Estimates for ideal, clean interfaces

At the surrogate r2SCAN+rVV10 level, Zn (0001) grown on tetragonal MoO2 (100) shows a work of separation (WoS) of 0.73 J/m2.
At the surrogate r2SCAN+rVV10 level, P4/nmm TmOI(001) on I-42d ZnSnP2(110) shows a work of separation (WoS) of 0.25 J/m2.
At the surrogate r2SCAN+rVV10 level, RuP2 (010) grown on Ba3MgNb2O9 (0001) shows a work of separation (WoS) of 0.64 J/m2.
According to surrogate r2SCAN+rVV10, PbCl2 (001) grown on MgS (100) has a work of separation (WoS) of 0.38 J/m2.
At the surrogate r2SCAN+rVV10 level, Bi (01-12) grown on ScRh3 (111) shows a work of separation (WoS) of 2.49 J/m2.
At the surrogate r2SCAN+rVV10 level, MoN (10-10) grown on PtGe2 (010) shows a work of separation (WoS) of 2.61 J/m2.
At the surrogate r2SCAN+rVV10 level, NbC (100) grown on Ca2Sn (100) (remark: this method failed a lab check: work of separation) shows a work of separation (WoS) of 0.93 J/m2.
At the surrogate r2SCAN+rVV10 level, IrO2 (110) grown on SnSb2Te4 (0001) (remark: this method failed a lab check: work of separation) shows a work of separation (WoS) of 0.96 J/m2.